A fitted model's guesses:

We ran an ML model of a learned potential on amorphous Si51Ti49 oxynitride with 34% N and found that its mass per unit volume is 3.39 g/cm3.
We ran an ML model of a learned potential on melt-quenched amorphous Se89Ga6Ge5 and found that its mass per unit volume is 4.12 g/cm3.
When melt-quenched amorphous S38As28Te23Si11 is calculated with an ML model of a learned potential, the mass per unit volume is 3.55 g/cm3.
We ran an ML model of a learned potential on amorphous As24Sb7Se45S24 and found that its mass per unit volume is 3.94 g/cm3.